{"formula": "CsTaUO6", "sg": "No. 74", "xc": "ML-r2SCAN shifted to the HSE06 gap", "energy at which direct absorption first reaches 1 per micrometre [eV]": 3.99}
{"formula": "KPbB5O9", "sg": "No. 14", "xc": "ML-r2SCAN shifted to the HSE06 gap + spin-orbit coupling", "energy at which direct absorption first reaches 1 per micrometre [eV]": 5.56}
{"formula": "Tl2USeCl5", "sg": "I4mm", "xc": "ML-r2SCAN+U shifted to the HSE06 gap", "energy at which direct absorption first reaches 1 per micrometre [eV]": 2.81}
{"formula": "TlRhI6", "sg": "No. 5", "xc": "ML-r2SCAN shifted to the HSE06 gap + spin-orbit coupling", "energy at which direct absorption first reaches 1 per micrometre [eV]": 1.56}
{"formula": "RbMnVCl6", "sg": "P312", "xc": "ML-r2SCAN+U+rVV10 shifted to the HSE06 gap", "energy at which direct absorption first reaches 1 per micrometre [eV]": 2.72}
{"formula": "CaGe2HgO7", "sg": "No. 5", "xc": "ML-r2SCAN shifted to the HSE06 gap", "energy at which direct absorption first reaches 1 per micrometre [eV]": 2.62}
{"formula": "La3BiSe6", "sg": "No. 36", "xc": "ML-r2SCAN+rVV10 shifted to the HSE06 gap", "energy at which direct absorption first reaches 1 per micrometre [eV]": 2.14}
{"formula": "Na2CeSi3O9", "sg": "C2221", "xc": "ML-r2SCAN shifted to the HSE06 gap", "energy at which direct absorption first reaches 1 per micrometre [eV]": 4.03}
{"formula": "Ba3SrSe3S", "sg": "No. 42", "xc": "ML-r2SCAN+rVV10 shifted to the HSE06 gap", "energy at which direct absorption first reaches 1 per micrometre [eV]": 3.13}
{"formula": "Sr9Tl4Br6O9", "sg": "Pmn21", "xc": "ML-r2SCAN+rVV10 shifted to the HSE06 gap", "energy at which direct absorption first reaches 1 per micrometre [eV]": 2.79}
{"formula": "MgBiCu4FeS6", "sg": "No. 26", "xc": "ML-r2SCAN shifted to the HSE06 gap", "energy at which direct absorption first reaches 1 per micrometre [eV]": 1.49}
{"formula": "Rb2SrCdCl6", "sg": "No. 87", "xc": "ML-r2SCAN+rVV10 shifted to the HSE06 gap", "energy at which direct absorption first reaches 1 per micrometre [eV]": 5.81}
{"formula": "C6I2F4", "sg": "No. 14", "xc": "ML-r2SCAN+rVV10 shifted to the HSE06 gap", "energy at which direct absorption first reaches 1 per micrometre [eV]": 4.32}
{"formula": "Cs2AgPu3O12", "sg": "No. 166", "xc": "ML-r2SCAN shifted to the HSE06 gap", "energy at which direct absorption first reaches 1 per micrometre [eV]": 2.11}
{"formula": "Ca4Sb2Se", "sg": "I4/mmm", "xc": "ML-r2SCAN+rVV10 shifted to the HSE06 gap", "energy at which direct absorption first reaches 1 per micrometre [eV]": 1.81}
{"formula": "Na3Nb4O12", "sg": "No. 77", "xc": "ML-r2SCAN shifted to the HSE06 gap", "energy at which direct absorption first reaches 1 per micrometre [eV]": 1.98}